Rough figures, taken from calculations and perturbed at random.

For a scandium-on-magnesium substitution adjacent to a boron-on-magnesium substitution in rock-salt MgO, we find the approximate HSE06 hybrid DFT acceptor level (0/-) above E_v to be 5.6 eV.
The value we adopt for the approximate PBE0 triple acceptor level (2-/3-) above E_v of a zirconium-on-aluminum substitution adjacent to an yttrium-on-aluminum substitution in α-Al2O3 (remark: some electrons of Y_Al–Zr_Al(-2) may be the host's own; some electrons of Y_Al–Zr_Al(-3) may be the host's own) is 8.03 eV.
Within the approximate r2SCAN meta-GGA approximation, the donor level (+/0) above E_v for an yttrium-on-zirconium substitution adjacent to a gallium-on-hafnium substitution in Hf1 O4 Zr1 (Pc, ordered alloy) (remark: the host may rearrange around Ga_Hf–Y_Zr(+1)) takes the value about -0.34 eV.
The entry for a hafnium-on-aluminum substitution adjacent to a carbon-on-oxygen substitution in α-Al2O3 records the approximate r2SCAN meta-GGA acceptor level (0/-) above E_v as about 3.64 eV.
In the approximate HSE06 hybrid DFT description of a copper interstitial defect adjacent to a carbon-on-oxygen substitution in α-Al2O3 (R-3c) (remark: C_O–Cu_i(+4) may not be converged; the host may rearrange around C_O–Cu_i(+3); a level of C_O–Cu_i may be missing), the transition level (4+/3+) above E_v is 2.04 eV.
Entry for a zirconium-on-aluminum substitution adjacent to a carbon-on-nitrogen substitution in wurtzite AlN: approximate HSE06 hybrid DFT acceptor level (0/-) above E_v = about 5.7 eV.
The approximate HSE06 hybrid DFT transition level (4+/3+) above E_v for a zinc-on-aluminum substitution adjacent to a carbon-on-nitrogen substitution in wurtzite AlN (P63mc) (remark: C_N–Zn_Al(+4) can rearrange into a lower defect; C_N–Zn_Al(+4) may not be converged; C_N–Zn_Al(+3) has rearranged away from the named sites) is about 0.5 eV.
In the case of Mg vacancy in MgO (Fm-3m), the donor level (+/0) above E_v from approximate PBE0 is 1.01 eV.
What does approximate r2SCAN meta-GGA give for the transition level (2+/0) above E_v of a phosphorus-on-nitrogen substitution adjacent to a fluorine-on-nitrogen substitution in wurtzite GaN? about 1.7 eV.
Within approximate PBE0, the double donor level (2+/+) above E_v for a zirconium-on-aluminum substitution adjacent to a sulfur-on-nitrogen substitution in wurtzite AlN comes to 4.07 eV.
The approximate r2SCAN meta-GGA data give the acceptor level (0/-) above E_v for a scandium-on-magnesium substitution adjacent to a fluorine-on-oxygen substitution in B1 MgO (remark: at or just beyond a band edge in HSE06) as 6.23 eV.
When an aluminum-site vacancy adjacent to a hafnium-on-aluminum substitution in corundum (Al2O3) is treated with approximate r2SCAN meta-GGA, the double acceptor level (-/2-) above E_v is 0.93 eV.
Turning to a carbon-on-nitrogen substitution adjacent to a carbon-on-gallium substitution in hexagonal GaN (remark: the host may rearrange around C_Ga–C_N(+3)), the approximate r2SCAN meta-GGA transition level (3+/+) above E_v amounts to -0.13 eV.
Property: transition level (5+/+) above E_v; system: a nitrogen-on-oxygen substitution adjacent to a fluorine-on-oxygen substitution in rutile SnO2 (P42/mnm) (remark: F_O–N_O(+5) may not be converged; the host may rearrange around F_O–N_O(+5)); approximate r2SCAN meta-GGA value: -0.30 eV.
With approximate r2SCAN meta-GGA, the triple acceptor level (2-/3-) above E_v for an aluminum-site vacancy adjacent to a zinc-on-aluminum substitution in wurtzite AlN (P63mc) (remark: Zn_Al–v_Al can rearrange into a lower defect) is about 2.87 eV.
